ML estimates.

When Ac2ONBr (I-4m2) is calculated with ML-r²SCAN+rVV10 (remark: without LO-TO splitting), the highest zone-center phonon is 481 cm⁻¹. When amorphous Si77Y13Ti10 oxynitride with 72% N is calculated with ML-r²SCAN+rVV10 (remark: a learned potential made the glass), the Young's modulus is 177 GPa. We ran ML-r²SCAN with HSE06 band edges on H on the O site (H(O)) in cubic Hf₃GeO₈ (P4̄3m) (in the growth that favours it most) (remark: further charges may be stable) and found that its formation energy with Fermi level in mid gap is 1.2 eV. When the monoclinic Ca₆Mn₂Sn₃Pt₉(001) surface (P2₁/m) is calculated with ML-DFT (r2SCAN), the surface energy is 1.0 J/m².